Estimated by a model fitted to DFT

Formula	Symmetry	Case	Theory	Result
cuprite Cu2O	-	interstitially diffusing S carrying total charge -2	estimated r2SCAN	migration energy 0.37 eV
SiC	-	-2 state of the O_C-V_C pair, 4H	estimated r2SCAN	rate-limiting migration barrier 3.72 eV
bixbyite Y2O3	-	+1 state of P_O + V_O complex	ML-estimated r2SCAN	migration energy 2.06 eV
AlN	P63mc	Cr in interstitial configuration in the +1 charge state, wurtzite	ML-estimated HSE06	migration enthalpy 2.15 eV
GaSb	F-43m	Sn migration by the interstitial mechanism, zinc-blende, charge -2	surrogate r2SCAN	hopping barrier for long-range diffusion 1.02 eV
Al2O3	C2/m	migration of interstitial bismuth, θ-phase, charge +5	surrogate r2SCAN	hopping barrier for long-range diffusion 2.63 eV